Estimates, from a fitted model

# ML-estimated high-frequency dielectric constant; ML-estimated incompressibility [GPa]; ML-estimated bandgap [electron volts]; ML-estimated enthalpy of formation [eV/atom]; ML-estimated static relative permittivity
Mg2HfO4 (magnesium hafnium oxide) | 3.45 147 5.9 -3.42 12.5
Gd2NiO4 (gadolinium nickel oxide) [I4/mmm, #139] | 4.86 149 3.3 -3.01 23.4
SeF6 | 1.92 6.9 6.8 -1.62 3.59
BaSc2N2O7 | 3.38 67 3.3 -2.17 10.4
HoC6N9 | 3.20 35.0 4.5 0.00 6.2
MgOsO3 (magnesium osmium oxide) | 10.0 191 0.13 -1.84 18.1
Sm2CuHoO6 (samarium copper holmium oxide) | 5.1 151 1.7 -3.08 18.0
Al0.12Sr0.019Ga0.361In0.5P | 8.9 76 2.0 -0.46 12.0
Sc2CrO4(TeO3)2 | 4.19 162 3.0 -2.34 13.5
Te0.07Se0.93 | 9.6 15.7 1.7 0.02 13.3
Ca0.0285Mg0.9215O (calcium magnesium oxide) | 3.00 159 7.6 -3.12 10.4
Y0.22Hf0.78O1.9 (yttrium hafnium oxide) | 4.25 181 5.5 -3.87 19.0
Bi2Ge0.69Si0.31O5 [Cmc21] | 4.87 80 3.5 -1.69 37.4
Ba5As4 (barium arsenide) [Pnma, #62] | 9.3 34.4 0.78 -1.26 22.0
GdTaS4 | 8.7 73 1.5 -1.61 19.4
K4SrSe2Br14 | 4.04 15.3 2.2 -1.19 8.2
RbYO2 (rubidium yttrium oxide) | 3.36 86 5.6 -3.03 12.9
HoC4Cl7 | 2.84 12.2 4.8 -0.87 4.58
Ge3(EuO3)4 | 3.66 122 3.4 -2.83 12.2
Be3AlP7Sn3 | 9.4 78 1.6 -0.33 11.5
BaPbCu2S4 | 7.6 51 1.5 -0.84 14.3
ordered Mg0.2Hg0.8Te | 11.4 40.2 0.26 -0.32 17.9
Ge2Sb2Te4S | 32.2 39.4 0.65 -0.21 112
Cd2Sn0.15Pb0.85O4 (cadmium tin lead oxide) [Pbam, #55] | 5.3 138 1.9 -1.27 17.4